Surrogate-model predictions

V_Si-mediated Cr_Si diffusion in 3C-silicon carbide (2+ charge state) was studied in estimated HSE06, where its migration barrier equals 6.22 eV.
Within ML-predicted HSE06, oxygen hopping between interstitial positions in bulk 2H-molybdenum(IV) sulfide (neutral charge state) is found to have a migration barrier of 1.5 eV.
As on Si's site next to B on Si's site in α-quartz SiO2 (P3221) was studied in surrogate HSE06 (remark: shallow levels aren't counted), where its (-2/0) thermodynamic transition level above the valence band edge equals 5.4 eV.
Within ML-HSE06, the (Re_Hf + Nb_Hf) complex in monoclinic hafnium dioxide is found to have a binding energy for Nb_Hf^-1 + Re_Hf^0 -> (Nb_Hf–Re_Hf)^-1 (positive means attraction) of 0.16 eV.
The (V_In + Hf_In) complex in bixbyite indium sesquioxide (#206) was studied in ML-estimated HSE06 (remark: shallow levels aren't counted), where its (+1/+2) thermodynamic transition level above the valence band edge equals 0.49 eV.
Within ML-predicted HSE06, the (Te_P + Fe_Ga) complex in 3C-gallium(III) phosphide is found to have a binding energy for neutral defects (positive means attraction) of 2.1 eV.
Within estimated HSE06, the (Ti_Al + Mg_Al) complex in theta-aluminium oxide (remark: shallow levels aren't counted) is found to have a (0/+1) thermodynamic transition level below the conduction band edge of 6.44 eV.
Zirconium hopping between interstitial positions in bulk 2H-tungsten disulphide (neutral charge state) was studied in ML-predicted HSE06, where its migration barrier equals 1.61 eV.
F on Si's site next to N on Si's site in diamond cubic Si (Fd-3m) was studied in estimated HSE06, where its binding energy for F_Si^+1 + N_Si^+1 -> (F_Si–N_Si)^+2 (positive means attraction) equals 2.96 eV.
Tantalum hopping between interstitial positions in monoclinic zirconium oxide (3+ charge state) was studied in estimated HSE06, where its migration barrier equals 2.4 eV.
Within ML-estimated HSE06, La on Zr's site next to Li on Hf's site in HfZrO4 (Pc) (an ordered alloy) is found to have a binding energy for La_Zr^+1 + Li_Hf^+1 -> (La_Zr–Li_Hf)^+2 (positive means attraction) of 1.44 eV.
Within surrogate HSE06, the (H_i + Sn_Al) complex in wurtzite aluminum nitride (#186) is found to have a binding energy for neutral defects (positive means attraction) of 3.39 eV.